{"compound": "TiMn4Zn2CoRu2", "space_group": "#8", "method": "ML-r²SCAN", "largest sphere-integrated spin magnetisation [μB]": 3.52}
{"compound": "Ba6Cu3Sb4P2Se24", "space_group": "P1", "method": "ML-r²SCAN", "largest sphere-integrated spin magnetisation [μB]": 0.42}
{"compound": "Hf2Mn4Cu3C3", "space_group": "C2/c", "method": "ML-r²SCAN", "largest sphere-integrated spin magnetisation [μB]": 2.47}
{"compound": "La2CoNi3Si4", "space_group": "#115", "method": "ML-r²SCAN", "largest sphere-integrated spin magnetisation [μB]": 1.38}
{"compound": "La3Ru2In9", "space_group": "#164", "method": "ML-r²SCAN", "largest sphere-integrated spin magnetisation [μB]": 0.52}
{"compound": "KBaCrH6", "space_group": "F-43m", "method": "ML-r²SCAN", "largest sphere-integrated spin magnetisation [μB]": 2.18}
{"compound": "Hf2Cr2Ga3BiRh8", "space_group": "Cmcm", "method": "ML-r²SCAN", "largest sphere-integrated spin magnetisation [μB]": 3.19}
{"compound": "Ca3Fe2O6", "space_group": "#139", "method": "ML-r2SCAN+U", "largest sphere-integrated spin magnetisation [μB]": 3.74}
{"compound": "K8MgFeCu2O16", "space_group": "#13", "method": "ML-r2SCAN+U", "largest sphere-integrated spin magnetisation [μB]": 2.66}
{"compound": "NiSc3O6", "space_group": "#14", "method": "ML-r2SCAN+U", "largest sphere-integrated spin magnetisation [μB]": 1.13}
{"compound": "Y15Ti7Fe24Pd2", "space_group": "#140", "method": "ML-r²SCAN", "largest sphere-integrated spin magnetisation [μB]": 2.67}
{"compound": "Ba2LaCu3O6", "space_group": "#123", "method": "ML-r2SCAN+U", "largest sphere-integrated spin magnetisation [μB]": 0.60}
{"compound": "Mn2Si2S3O3", "space_group": "#33", "method": "ML-r2SCAN+U", "largest sphere-integrated spin magnetisation [μB]": 4.19}
{"compound": "TaRuB4", "space_group": "#191", "method": "ML-r²SCAN", "largest sphere-integrated spin magnetisation [μB]": 0.44}
{"compound": "MoReTc2", "space_group": "#131", "method": "ML-r²SCAN", "largest sphere-integrated spin magnetisation [μB]": 0.53}
{"compound": "Hf2Sc3Ir", "space_group": "R3m", "method": "ML-r²SCAN", "largest sphere-integrated spin magnetisation [μB]": 0.33}
{"compound": "CoTiO3", "space_group": "#148", "method": "ML-r2SCAN+U", "largest sphere-integrated spin magnetisation [μB]": 2.57}
{"compound": "La2MnO5", "space_group": "#14", "method": "ML-r2SCAN+U", "largest sphere-integrated spin magnetisation [μB]": 2.51}
{"compound": "Sb3VS8", "space_group": "R-3m", "method": "ML-r2SCAN+rVV10", "largest sphere-integrated spin magnetisation [μB]": 1.70}
{"compound": "Ta3Ni4Pt", "space_group": "#139", "method": "ML-r²SCAN", "largest sphere-integrated spin magnetisation [μB]": 0.35}
{"compound": "PtNi2", "space_group": "#62", "method": "ML-r²SCAN", "largest sphere-integrated spin magnetisation [μB]": 0.87}
{"compound": "Co2Zn3Rh", "space_group": "#227", "method": "ML-r²SCAN", "largest sphere-integrated spin magnetisation [μB]": 1.66}
{"compound": "Ba4Ra2Cu11F34", "space_group": "#4", "method": "ML-r2SCAN+U", "largest sphere-integrated spin magnetisation [μB]": 0.79}
{"compound": "NiOsF6", "space_group": "#225", "method": "ML-r2SCAN+U", "largest sphere-integrated spin magnetisation [μB]": 1.73}
{"compound": "Mn3Nb2V4Ga6Co3Ir6", "space_group": "#2", "method": "ML-r²SCAN", "largest sphere-integrated spin magnetisation [μB]": 3.40}
{"compound": "Ag2CrF8", "space_group": "P-1", "method": "ML-r²SCAN", "largest sphere-integrated spin magnetisation [μB]": 1.59}
{"compound": "Zr3Co2Sc7", "space_group": "#65", "method": "ML-r²SCAN", "largest sphere-integrated spin magnetisation [μB]": 0.78}
{"compound": "Ni3Ca", "space_group": "#187", "method": "ML-r²SCAN", "largest sphere-integrated spin magnetisation [μB]": 0.59}
{"compound": "Mn4Sb2O9", "space_group": "#9", "method": "ML-r2SCAN+U", "largest sphere-integrated spin magnetisation [μB]": 4.26}
{"compound": "P2Ir2N5O5", "space_group": "#1", "method": "ML-r²SCAN", "largest sphere-integrated spin magnetisation [μB]": 0.35}
{"compound": "CaAl2ZnFe", "space_group": "P4/mmm", "method": "ML-r²SCAN", "largest sphere-integrated spin magnetisation [μB]": 1.36}
{"compound": "CrRuRh6", "space_group": "#123", "method": "ML-r²SCAN", "largest sphere-integrated spin magnetisation [μB]": 2.73}